A fitted model's guesses for materials that may not exist:

Tl2SiRuI5 in C2 by ML-hybrid DFT (HSE06) → estimated E_g 1.34 eV
amorphous 76.5SiO2·18.5Al2O3·4.9Sc2O3 by ML-DFT (r2SCAN) (remark: a learned potential made the glass) → estimated band gap (tail states included) 4.41 eV
Pb4S28Ta7V in P2_1/m, (11-1) slab by ML-r2SCAN+rVV10 → vacuum work function 5.32 eV
Cu8Pd9Ta2Te4Tm2 in P4, (110) slab by ML-RPBE → RPBE adsorption energy of H -0.32 eV
Co6PaPt4 in I4_1md by ML-DFT (r2SCAN) → plasma frequency ω_p 3.19 eV
Ac3Al3La3Sn in P2_1/c by ML-DFT (r2SCAN) → plasma frequency ω_p 1.48 eV
Co2NbY in Pmma by ML-DFT (PBEsol) → bulk modulus 134 GPa
amorphous 62.2TeO2·22Nb2O5·15.9PbO by ML-r2SCAN with HSE06's shift (remark: a learned potential made the glass; this method failed a lab check) → estimated optical band gap (Tauc) 3.68 eV
Ca6HN3S2 in P-3m1 by ML-DFT (r2SCAN) → average LTC at 300 K excluding isotope scattering, from r2SCAN Boltzmann transport calculations 5.9 W/m·K
Na7CdO6 in R3 by ML-r2SCANh → static dielectric constant κ 8.1
amorphous Te41Ti28Bi18Zr13 oxide by ML-DFT (r2SCAN) (remark: a learned potential made the glass) → ε(0) 23.3
double-layer CoHfTe4 by ML-r2SCAN+rVV10 (remark: this method failed a lab check) → W_sep 0.383 J/m2
Ru25Si9 in P-3 by ML-DFT (r2SCAN) → E_form -0.30 eV per atom
BiGaHfPd2 in P6_3/mmc by ML-r2SCAN, quasi-harmonic to first order → α_V/3 at 300 K (r2SCAN) 11.0 ×10⁻⁶ K⁻¹
β-Ga2O3/β-Al1.25Ga0.75O3 on β-Al1.5Ga0.5O3(−201) by an ML model of a dielectric-dependent hybrid with spin–orbit coupling (remark: this method failed a lab check) → hole barrier from β-Ga2O3 into β-Al1.25Ga0.75O3 0.32 eV
H12N10O2S4Sn in P-1 by ML-hybrid DFT (HSE06) → estimated E_g 3.82 eV